Values estimated by a neural network for materials that may not exist (not calculations):

crystal & space group & theory & result \\
\hline
orthorhombic EuCrCl$_{5}$ & P2$_{1}$2$_{1}$2$_{1}$ & ML-r2SCAN+U and HSE06 & ε$_{∞}$ 3.46 \\
tetragonal Cs$_{2}$AgLuF$_{6}$ & I4/m & ML-DFT-HSE06 & ε$_{∞}$ 2.30 \\
triclinic Al$_{4}$Sb$_{2}$Te$_{3}$ & P1 & ML-DFT-HSE06 & ε$_{∞}$ 8.4 \\
rhombohedral Pr$_{3}$Al$_{4}$Zn$_{2}$Si$_{8}$N$_{19}$ & R-3m & ML-DFT-r2SCAN & electronic dielectric permittivity ε$_{el}$ (r2SCAN meta-GGA) 5.15 \\